Estimated by a model fitted to DFT

We ran ML-predicted r²SCAN+rVV10 on YCuS₂(101) [Pnma] covered by CaZn₂P₂(101̄1) [P3̄m1] and found that its work of separation per unit area is 0.9 J/m².
When Ag₅SbS₄(010) [Cmc2₁] covered by NiGe(101) [Pnma] is calculated with ML-predicted r²SCAN+rVV10 (remark: this method failed a lab check: work of separation), the work of separation per unit area is 1.3 J/m².
We ran ML-predicted r²SCAN+rVV10 on Pmmn Cu3Al(100) on Pnma ScAlO3(110) (remark: this method failed a lab check: work of separation) and found that its work of separation per unit area is 1.3 J/m².
When BaTe₂(112) [I4/mcm] covered by V₃Si(100) [Pm3̄n] is calculated with ML-predicted r²SCAN+rVV10 (remark: this method failed a lab check: work of separation), the work of separation per unit area is 2.1 J/m².